A fitted model's guesses for possibly hypothetical materials.

ML-r2SCAN+D3 run on a-As41Ga14S11Se34 (remark: a learned potential made the glass) finished: ΔE_form = -0.2 eV per atom
ML-r2SCAN meta-GGA run on amorphous Cr66Si20Hf14 oxide (remark: a learned potential made the glass) finished: zero-frequency dielectric constant = 10
ML-r2SCAN+rVV10 run on Ti2Sn3O10 [Cmm2, orthorhombic] finished: shear modulus = 105 GPa
ML-r2SCAN+rVV10 with HSE06 band edges run on 1L PdSe2 contacted by HfSiS (remark: this method failed a lab check) finished: n-type Schottky barrier height = 1.0 eV
ML-r2SCAN+rVV10 run on bilayer VSe3 (remark: this method failed a lab check) finished: interfacial work of separation = 0.37 J/m2
ML-HSE06 hybrid DFT run on Ba10Mo2W3O25 [Cc] finished: high-frequency dielectric constant ε_∞ = 3.9
ML-r2SCAN with hybrid band edges run on amorphous Si2Y2O7 on GaSb (remark: a learned potential made the glass; this method failed a lab check) finished: conduction-band offset ΔE_c (Si2Y2O7 relative to GaSb) = 2.9 eV
ML-r2SCAN+rVV10 with HSE06 band edges run on Zn(0001)/MgO(001) finished: n-type Schottky barrier height = 3.6 eV
ML-r2SCAN+rVV10 with HSE06 band edges run on TiC(100) (Fm-3m)/GaPO4(10-10) (P3121) (remark: this method failed a lab check) finished: n-type Schottky barrier height = 0.9 eV
ML-HSE06 with spin–orbit coupling run on interface of Cd0.4375Mg0.5625S0.875Te0.125 with Ga0.75Al0.25As grown on GaAs(001) (remark: this method failed a lab check) finished: valence band step from Al0.25Ga0.75As to Cd0.4375Mg0.5625S0.875Te0.125 = -1.2 eV
ML-r2SCAN meta-GGA run on Hf4Nb24AsAuC3N2 [P-6m2, hexagonal] finished: shear modulus = 72 GPa
ML-r2SCAN with HSE06 band edges run on Li4Al3Te6I [R3, rhombohedral], point defect Li_Te, under the most favorable growth conditions for the defect (remark: further charges may be stable) finished: formation energy ΔE_f with the Fermi level at the center of the bandgap = 2.3 eV